A fitted model's guesses for materials that may not exist (not simulated directly).

crystal  space group  method  result
CoNi2InB  P4/mmm  ML-r²SCAN  width of the hyperbolic frequency range 0.000 eV
Sr2Ti7O16  R-3  ML-PBE0  net magnetic moment μ 0.000 μB/atom